Output of a DFT surrogate for known or invented materials:

ML-r²SCAN predicts that a dilute Nb dopant in W (wolfram) in Pm-3n has an enthalpy of solution from the pure element of 0.05 eV.
ML-r²SCAN with HSE06 band edges predicts that Sb_{Hf} in Hf2N2Se in P6_3/mmc (remark: further charges may be stable) has a (0/1−) charge transition level above the VBM of 1.16 eV.
ML-r²SCAN gives RuMgSi in P-1 an intraband plasma frequency of 1.60 eV.
ML-r²SCAN+rVV10 predicts that the C8H12Br2O (11-1) surface in P-1 has a VBM depth below vacuum of 5.74 eV.
ML-r²SCAN+rVV10 with HSE06 band edges predicts that the TaSe2/monolayer PbI2 junction (remark: this method failed a lab check) has an n-SBH of 1.36 eV.
ML-r²SCAN+rVV10 with HSE06 band edges predicts that a film of RuAl (110) on BaWO4 (001) has an n-SBH of 1.97 eV.
ML-r²SCAN gives CaLaIr3 in Cmcm an intraband plasma frequency of 2.63 eV.
ML-r²SCAN+rVV10 predicts that Tl6ICl5 in C2/m has a predicted E_gap of 2.49 eV.
ML-r²SCAN gives the (010) surface of Sc6PTe5 in C2/m a surface energy per unit area of 0.64 J m⁻².
ML-r²SCAN+rVV10 with HSE06 band edges gives S on Cl's site in PdB4N2H4Cl2 in C2/m (remark: further charges may be stable) a (1+/0) charge transition level above the VBM of 0.50 eV.
ML-r²SCAN+rVV10 gives amorphous Ge9As91 (remark: a learned potential made the glass) a Young's modulus E of 29.6 GPa.
ML-r²SCAN+rVV10 gives the La3MgBi5 (11-20) surface in P6_3/mcm a workfunction of 3.72 eV.